Predictions of a model fitted to DFT for possibly hypothetical materials (not simulated directly):

rhombohedral Pb2GaTaO6 (R3, #146) was studied in ML-r2SCAN shifted to the HSE06 gap, where its double refraction at long wavelengths equals 0.045.

monoclinic Ga2PMoO6 (C2/c, #15) was studied in ML-r2SCAN+U shifted to the HSE06 gap, where its double refraction at long wavelengths equals 0.058.